crystal, space group, system, theory, ionization potential [eV]
Mg3P2 (magnesium phosphide), #164, (10-11) face, ML-DFT-r2SCAN, 4.05